## amorphous Ge24Te50Se26
ML-r2SCAN+rVV10 results
remark: a learned potential made the glass
gravimetric density: 5.0 g/cm³